Estimates, from a fitted model

# ML-estimated Debye temperature Θ_D [K]
CrNiTe4 = 210
EuNiSi2 = 354
CuScBaSe$_3$ = 246
MnPS = 478
Cu$_2$NbRbTe$_4$ = 156
IrS$_3$ = 391
CaZnCu4 = 314
cubic Ir$_2$La$_2$Se$_7$ (Fd$\bar{3}$m) = 231
C$_{11}$H$_{1.98}$Ni$_{0.02}$Co$_2$O$_9$ = 313
tetragonal LaBaPO$_{0.97}$F$_{0.03}$ (P4/nmm) = 252
SiTiO$_4$ = 727
Na$_{0.552}$K$_{0.048}$CoO$_2$ = 375
BiCoBr = 157
NdAuSb2 (P4/nmm) = 210
Na2Ni3P4O14 = 565
Re3Ge6.9Ga0.1 = 426